Calculated results with some random noise added

approximate r2SCAN gives In migration by the vacancy mechanism in ZrO2 in P21/c (monoclinic, on Zr's site, paired with a vacancy of Zr, charge -5) (remark: The guest and the vacancy have formal charges of one sign, so they may repel, and be kept together only by the definition) a long-range migration barrier (along [0 0 1]) of 2.04 eV.
approximate HSE06 predicts that the Be_C-H_i complex in diamond has a binding energy (positive if they attract) (Be_C(-1) + H_i(+1) → Be_C–H_i(0)) of 3.91 eV.
approximate HSE06 predicts that Mg substituting for Al with Hf on the Al sublattice as its nearest neighbour in rhombohedral LaAlO3 has an energy released by the reaction Hf_Al(+1) + Mg_Al(0) → Hf_Al–Mg_Al(+1) of 0.25 eV.
approximate HSE06 gives a single Be atom replacing Ga adjacent to the Sb monovacancy in zinc-blende GaSb in F-43m (remark: v_Sb can rearrange into a lower defect) a binding energy with the Fermi level at mid-gap of 0.26 eV.
approximate HSE06 predicts that Mg occupying one B site as a nearest neighbour of the O-on-N substitution in bulk hexagonal BN has a binding energy (positive if they attract) (Mg_B(-1) + O_N(0) → Mg_B–O_N(-1)) of 3.31 eV.
approximate HSE06 gives magnesium substituting for indium next to a tungsten atom occupying an indium site in bixbyite In2O3 a binding energy (positive if they attract) (Fermi level at mid-gap) of 1.29 eV.
approximate HSE06 predicts that Si(i), q = 0 in MoS2 in P63/mmc (bulk 2H) has a diffusion barrier (within the (0 0 1) plane) of 0.59 eV.
approximate HSE06 predicts that a nearest-neighbor pair of a vacancy on the aluminum site and oxygen substituting for nitrogen in wurtzite AlN (remark: v_Al can rearrange into a lower defect) has a binding energy (positive if they attract) (O_N(+1) + v_Al(-3) → O_N–v_Al(-2)) of 3.35 eV.